Machine-learned estimates follow: all values approximate what the named method would give, and none is a calculation or measurement. Some random noise has been added.

Result for an Au-for-Zn substitution adjacent to a Ge-for-Zn substitution in zinc-blende SZn (F-43m, no. 216), ML-hybrid DFT (HSE06) level, association energy (neutral defects, positive means attraction): about 3.6 eV.
Note that the ML-hybrid DFT (HSE06) E$_{b}$ (isolated defects minus complex) for neutral defects for In on Sn's site next to interstitial Zn in rutile SnO2 (P42/mnm) is about 2.9 eV.
In the ML-hybrid DFT (HSE06) description of the complex formed by a substitutional oxygen impurity at the arsenic site and a substitutional antimony impurity at the aluminum site (O_As–Sb_Al) in B3 aluminum arsenide, the pair binding energy (neutral pair from neutral constituents, positive = bound) is about 1.77 eV.
What does ML-DFT (r2SCAN) give for the segregation energy (dopant energy at the best interface site minus that inside the semiconductor) of a single Zn interstitial at an interface site in the Sc5Sn3/Si (100) stack (remark: an idealized interface)? about -2.3 eV.
[ML-hybrid DFT (HSE06)] The binding energy (positive if they attract) (between neutral defects) for a Fe substitutional on In neighboring a vacancy on the As sublattice (Fe_{In}–V_{As}) in CuAu-type InGaAs2 (modeled as an ordered alloy) is about 0.0 eV.
The binding energy of the complex (neutral defects, positive if bound) that ML-hybrid DFT (HSE06) assigns to Co_Ge-Hf_Ge in Ge is 1.33 eV.
We report the ML-hybrid DFT (HSE06) pairing energy (neutral pair from neutral constituents, energy cost of separating the pair) for a Re dopant on a Si site neighboring vanadium at an interstitial site in zinc-blende SiGe (chemically ordered alloy) as 2.45 eV.
We consider a film of Ag (001) on TiN (110) with N at 9.2 atoms per nm² at the interface (remark: this method has passed no lab check, and failed one on pairs that react), for which the ML-r2SCAN+rVV10 relaxed interfacial work of separation is about 1.6 J/m².
ML-hybrid DFT (HSE06) predicts the E_bind (neutral pair from neutral constituents, > 0 is attractive) for the platinum-copper pair (Pt_i–Cu_Y) in C-type Y2O3 to be about 5.6 eV.
The short answer is that the ML-DFT (r2SCAN) dopant segregation energy (best interface site relative to the semiconductor interior, negative if the interface is preferred) for an interface between V4As3 (relaxed from COD 1527137) and Si (111) containing a single W interstitial (remark: an idealized interface) is -1.7 eV.
With ML-DFT (r2SCAN), the work of separation after relaxation for WSi2 (101) coated with CuAu (101), with 4.6e14 atoms/cm² of S at the boundary (remark: not checked against measurements) is 0.8 J/m².
Estimated binding energy (positive if they attract) (between neutral defects) for As on O's site next to La on Ti's site in rutile TiO2 (P42/mnm) (ML-hybrid DFT (HSE06)): 1.3 eV.
With the ML-hybrid DFT (HSE06) functional, the binding energy (positive if they attract) (between neutral defects) for Sr on Ge's site next to interstitial W in zinc-blende SiGe (F-43m, an ordered alloy) works out to 2.01 eV.
What does ML-DFT (r2SCAN) give for the relaxed work of separation of the Ru (0001)/TaB (111) junction incorporating an amount of Cl equivalent to 0.40 ML (remark: not checked against measurements)? about 0.20 J/m².
What does ML-r2SCAN+rVV10 give for the impurity-modified work of separation of Ni2Si (100) coated with Ba (110), with F impurities at 2.9e14 cm⁻² at the boundary (remark: this method has passed no lab check, and failed one on pairs that react)? 2.3 J/m².
The entry for Si-I containing the C_i defect attached to a dopant-vacancy complex of composition BiV (remark: all defects neutral) records the ML-hybrid DFT (HSE06) interstitial-to-cluster binding energy as 4.8 eV.
